Rough figures, taken from calculations and perturbed at random.

Approximate r2SCAN+rVV10 with HSE06 band edges Schottky barrier height for electrons for single-layer ZrNCl supported on In(101) (remark: this method failed a lab check: a barrier's change between two contacts, against spectra): about -0.14 eV.
Next is the HfN–CdS(0001) interface (remark: this method failed a lab check: a barrier's change between two contacts on one III–V crystal; this method failed a lab check: a barrier's change between two nitrides or other such compounds on Si or Ge), where approximate r2SCAN with HSE06 band edges puts the Schottky barrier height for electrons at -0.2 eV.
Based on approximate r2SCAN+rVV10 with HSE06 band edges, the Schottky barrier height for electrons for tetragonal TiGa₃(112)/SiC(110) [F4̄3m] (remark: this method failed a lab check: a barrier's change between two metals on one substrate) is estimated at 0.7 eV.
System: cubic VN(100)/SiC(100) [F4̄3m] (remark: this method failed a lab check: a barrier's change between two metals on one substrate); functional: approximate r2SCAN+rVV10 with HSE06 band edges; Schottky barrier height for electrons: about 1.1 eV.
Checked the approximate r2SCAN+rVV10 with HSE06 band edges Schottky barrier height for electrons for bcc Cr(100)/monoclinic ZrSe₃(001) (remark: this method failed a lab check: a barrier's change between two metals on one substrate) and got 0.5 eV.
Within the approximate r2SCAN+rVV10 with HSE06 band edges approximation, the Schottky barrier height for electrons for cubic V₃Sb(110)/cubic CdSe(110) (remark: this method failed a lab check: a barrier's change between two metals on one substrate) takes the value -0.4 eV.
The approximate r2SCAN with HSE06 band edges data give the Schottky barrier height for electrons for the ScB₂–ZnSe(001) interface (remark: this method failed its lab check) as 0.44 eV.
The approximate r2SCAN with HSE06 band edges prediction for the Schottky barrier height for electrons of NbIr3 on ZnSe(001) (remark: this method failed its lab check) is about 1.40 eV.
For the conduction band offset (insulator relative to the semiconductor) of amorphous Nb0.6Si0.4O2.3 on 4H-SiC (remark: a learned potential made the glass; this method failed a lab check: barrier for electrons), approximate r2SCAN with hybrid band edges yields 0.4 eV.
The approximate r2SCAN+rVV10 with HSE06 band edges number for the Schottky barrier height for electrons of Cmcm CrB(010) on P63/m AcBr3(10-11) (remark: this method failed a lab check: a barrier's change between two metals on one substrate) is about 1.55 eV.
In this work, the Schottky barrier height for electrons for the NbCr₂–InGaP₂(110) interface (remark: this method failed its lab check) at the approximate r2SCAN with HSE06 band edges level is 0.85 eV.
Property: Schottky barrier height for electrons; system: the ReB₂–6H-SiC(0001) interface (remark: this method failed its lab check); approximate r2SCAN with HSE06 band edges value: about 0.39 eV.
The approximate r2SCAN with HSE06 band edges Schottky barrier height for electrons for the ScP–AlGaN₂(0001) interface (remark: this method failed its lab check) is about 3.0 eV.
We consider the Cu₃Au(111)–Sr-terminated orthorhombic perovskite-structured SrZrO₃(101) interface, for which the approximate r2SCAN+rVV10 with HSE06 band edges Schottky barrier height for electrons is about 1.6 eV.
In the case of ScAl3 on InGaAs2(001) (remark: this method failed its lab check), the Schottky barrier height for electrons from approximate r2SCAN with HSE06 band edges is -0.1 eV.
As for the Cr₃Si–Si(001) interface, with segregated B (remark: this method failed its lab check), the Schottky barrier height for electrons with approximate r2SCAN with HSE06 band edges comes out at about 0.31 eV.
Note on the Ba(110)–rhombohedral perovskite-structured LaAlO₃(112̄0) interface: Schottky barrier height for electrons with approximate r2SCAN+rVV10 with HSE06 band edges is 1.0 eV.
When Fe(110) on ZrSiO4(100) (zircon structure) is treated with approximate r2SCAN+rVV10 with HSE06 band edges, the Schottky barrier height for electrons is 1.76 eV.
